Q: What does ML-r²SCAN+rVV10 with HSE06 band edges give for a vacancy on the germanium sublattice in Ge3TeSe3 (space group P3112) (remark: further charges may be stable)?
A: The acceptor ionization energy (0/-) is 0.27 eV.

Task: estimate the ML-DD-RSH-CAM result for a hydrogen interstitial in strontium molybdate (space group P21/c) (remark: further charges may be stable).
Answer: acceptor ionization energy (0/-) 6.47 eV

Q: What does ML-r²SCAN with HSE06 band edges give for tin-site aluminum in Be2SnSiAs4 (space group I-4) (remark: further charges may be stable)?
A: The acceptor ionization energy (0/-) is 0.03 eV.

Q: What does ML-r²SCAN with HSE06 band edges give for Pt on Zr's site in CaZrV2O8 (space group I-4m2) (remark: further charges may be stable)?
A: The acceptor ionization energy (0/-) is 2.38 eV.

Q: What does ML-r²SCAN with HSE06 band edges give for a vacancy on the oxygen sublattice in BaCaZr2O6 (space group R3) (remark: further charges may be stable)?
A: The acceptor ionization energy (0/-) is 5.12 eV.

Q: What does ML-r²SCAN with HSE06 band edges give for a sodium antisite on the strontium site in Na4SrP2 (space group R-3m) (remark: further charges may be stable)?
A: The acceptor ionization energy (0/-) is 0.26 eV.

Task: estimate the ML-r²SCAN+rVV10 with HSE06 band edges result for C on As's site in Sr5Sn2As6 (space group Pbam) (remark: further charges may be stable).
Answer: acceptor ionization energy (0/-) 0.20 eV

Task: estimate the ML-hybrid DFT (HSE06) result for indium-site tin in In2AsP (space group R3m) (remark: further charges may be stable).
Answer: acceptor ionization energy (0/-) 1.28 eV

Q: What does ML-r²SCAN+rVV10 with HSE06 band edges give for Cl on S's site in Na4Sc3AsS8 (space group R-3m) (remark: further charges may be stable)?
A: The acceptor ionization energy (0/-) is 2.28 eV.

Task: estimate the ML-r²SCAN with HSE06 band edges result for C on As's site in FeAs4 (space group C2221) (remark: further charges may be stable).
Answer: acceptor ionization energy (0/-) 0.71 eV

Q: What does ML-r²SCAN with HSE06 band edges give for a vacancy on the palladium sublattice in HgPdF6 (space group R-3) (remark: further charges may be stable)?
A: The acceptor ionization energy (0/-) is 1.75 eV.

Task: estimate the ML-hybrid DFT (HSE06) result for mercury-site lithium in HgMgS2 (space group Pmn21) (remark: further charges may be stable).
Answer: acceptor ionization energy (0/-) 0.26 eV